1. amorphous Hf36La34Ti16Y14 oxide: ML-r2SCAN meta-GGA (remark: a learned potential made the glass) static dielectric constant 22
2. glassy Si0.84Zr0.16O1.48N0.35: ML-r2SCAN meta-GGA (remark: a learned potential made the glass) static dielectric constant 6.2
3. glassy PbO-HfO2 (molar ratio 93:7): ML-r2SCAN meta-GGA (remark: a learned potential made the glass) static dielectric constant 20
4. glassy Sb63S15Si12Te10: ML-r2SCAN meta-GGA (remark: a learned potential made the glass) static dielectric constant 31
5. amorphous Zn55Ba45 oxide: ML-r2SCAN meta-GGA (remark: a learned potential made the glass) static dielectric constant 15
6. amorphous Sr56Hf33La11 oxynitride with 43% N: ML-r2SCAN meta-GGA (remark: a learned potential made the glass) static dielectric constant 17
7. glassy Ta2O5-SiO2-MgO (molar ratio 69.5:16.9:13.6): ML-r2SCAN meta-GGA (remark: a learned potential made the glass) static dielectric constant 16
8. glassy ZnO-In2O3-Ta2O5 (molar ratio 67.5:16.6:15.9): ML-r2SCAN meta-GGA (remark: a learned potential made the glass) static dielectric constant 17
9. glassy Sb45Se26Te23Ga6: ML-r2SCAN meta-GGA (remark: a learned potential made the glass) static dielectric constant 36
10. glassy Y2O3-Al2O3-HfO2 (molar ratio 36.2:36.2:27.6): ML-r2SCAN meta-GGA (remark: a learned potential made the glass) static dielectric constant 15
11. amorphous Mo38Y35Ge27 oxide: ML-r2SCAN meta-GGA (remark: a learned potential made the glass) static dielectric constant 13
12. glassy SnO2-SiO2-Ga2O3 (molar ratio 72.5:23.8:3.6): ML-r2SCAN meta-GGA (remark: a learned potential made the glass) static dielectric constant 12
13. glassy Te73Sn15As12: ML-r2SCAN meta-GGA (remark: a learned potential made the glass) static dielectric constant 39
14. glassy Zr0.75Al0.25O0.86N0.68: ML-r2SCAN meta-GGA (remark: a learned potential made the glass) static dielectric constant 24
15. glassy Si58In42: ML-r2SCAN meta-GGA (remark: a learned potential made the glass) static dielectric constant 20
16. amorphous P65Sr29B6 oxide: ML-r2SCAN meta-GGA (remark: a learned potential made the glass) static dielectric constant 6.7